Approximate values: calculated results with some random noise added.

Density functional theory with approximate r2SCAN puts the segregation energy at the deepest site for Cu in Pd at 750 K at -0.2 eV.
With approximate r2SCAN, the energy relative to the main interface site (in place of Ge, in the first atomic layer of Ge) for the GaAs/Ge(110) heterojunction with In replacing an interfacial Ge atom (1.46×10¹⁴ atoms/cm²) is about 0.03 eV.
Note on a complex of a boron substitutional on aluminum and an yttrium substitutional on aluminum in w-AlN: transition level above valence band (+1/0) with approximate r2SCAN is 0.4 eV.
For Al for Si in plane 3 (site 4, with 1 Ti and 4 Si as neighbours) at a contact of amorphous Ti0.50Si0.50 on Si, sample 1, the shift of the electron barrier at the approximate HSE06 with spin–orbit coupling level of theory is 0.3 eV.
The segregation energy at the deepest site obtained with approximate r2SCAN for Ca in the Rh matrix (T = 800 K) is -1.31 eV.
The migration barrier (in all three dimensions) obtained with approximate HSE06 for Mg migration by the interstitial mechanism in AlAs (F-43m, zinc-blende, charge +2) is about 0.4 eV.
If approximate r²SCAN+rVV10 with HSE06 band edges is used for ZrS$_3$(001) with an Y$_2$O$_3$(110) overlayer, the resulting conduction offset (film less substrate) is 4.17 eV.
The table lists the approximate HSE06 segregation energy (from the interior of Si) for Sn in place of Si at the interface of GaP on Si(001) (1.69×10¹⁴ per cm²) as about 0.00 eV.
Checked the approximate r²SCAN+rVV10 with HSE06 band edges conduction offset (film less substrate) for Ge$_4$As$_2$Te$_7$(0001) with a BaMoO$_4$(112) overlayer and got 1.8 eV.
